Estimates, from a fitted model

Columns: ML-estimated polycrystalline bulk modulus [GPa]; ML-estimated average atomic volume [Å³/atom]
Ti0.72V0.28 [Im-3m] 109 16.55
K₀.₉₂Cs₀.₀₈Br 14.9 37.1
Co2S3 104 14.78
Ba2Bi2SbSe4F5 39.5 23.2
KBi3 [I4/mcm] 30.3 33.7
K2Ni(CO3)2 48.3 12.99
Se₈V₄Y [F-43m] 78 20.3
Br₂O₅S₄ 11.5 20.4
Cs₂Hg₆O₇ 43.0 19.64
Co₂O₄Te 92 12.48
Ti₀.₉₆Bi₀.₀₄Te₂ 29.3 26.8
Ag₀.₉₅Pb₀.₀₅ 97 17.53
NiO₇Si₂Sr₂ 105 13.62
Ti0.85V0.15C0.98 247 10.24
Mn4Ga3P3O16 106 11.75
Ba2Y2CoSO9 92 14.30